According to ML-r2SCAN+rVV10, amorphous 81GeO<sub>2</sub>–19PbO (mol%) (remark: a learned potential made the glass) has a formation energy per atom (E<sub>form</sub>) of -1.7 eV/atom. According to ML-r2SCAN+rVV10, amorphous Zr51Sr49 oxide (remark: a learned potential made the glass) has a formation energy per atom (E<sub>form</sub>) of -3.5 eV/atom. At the ML-r2SCAN+rVV10 level, amorphous Hf<sub>25</sub>Se<sub>45</sub>Te<sub>30</sub> (remark: a learned potential made the glass) shows a formation energy per atom (E<sub>form</sub>) of -0.8 eV/atom. At the ML-r2SCAN+rVV10 level, amorphous Ni51Fe49 oxynitride with 11% N (remark: a learned potential made the glass) shows a formation energy per atom (E<sub>form</sub>) of -1.5 eV/atom. At the ML-r2SCAN+rVV10 level, amorphous Hf<sub>0.6</sub>La<sub>0.4</sub>O<sub>0.772</sub>N<sub>0.685</sub> (remark: a learned potential made the glass) shows a formation energy per atom (E<sub>form</sub>) of -2.7 eV/atom. According to ML-r2SCAN+rVV10, amorphous Ta44Fe34Hf22 oxide (remark: a learned potential made the glass) has a formation energy per atom (E<sub>form</sub>) of -3.0 eV/atom. According to ML-r2SCAN+rVV10, amorphous 88.9WO<sub>3</sub>–11.1B<sub>2</sub>O<sub>3</sub> (mol%) (remark: a learned potential made the glass) has a formation energy per atom (E<sub>form</sub>) of -2.2 eV/atom. According to ML-r2SCAN+rVV10, amorphous 51.6SiO<sub>2</sub>–24.7ZnO–16.1GeO<sub>2</sub>–7.5Ga<sub>2</sub>O<sub>3</sub> (mol%) (remark: a learned potential made the glass) has a formation energy per atom (E<sub>form</sub>) of -2.4 eV/atom. At the ML-r2SCAN+rVV10 level, amorphous Se44Zn29Ga27 oxide (remark: a learned potential made the glass) shows a formation energy per atom (E<sub>form</sub>) of -1.5 eV/atom. At the ML-r2SCAN+rVV10 level, amorphous In62B24Ni14 oxynitride with 5% N (remark: a learned potential made the glass) shows a formation energy per atom (E<sub>form</sub>) of -1.9 eV/atom. At the ML-r2SCAN+rVV10 level, amorphous 60ZnO–26SiO<sub>2</sub>–14WO<sub>3</sub> (mol%) (remark: a learned potential made the glass) shows a formation energy per atom (E<sub>form</sub>) of -2.2 eV/atom. At the ML-r2SCAN+rVV10 level, amorphous 54HfO<sub>2</sub>–40SiO<sub>2</sub>–6TiO<sub>2</sub> (mol%) (remark: a learned potential made the glass) shows a formation energy per atom (E<sub>form</sub>) of -3.4 eV/atom.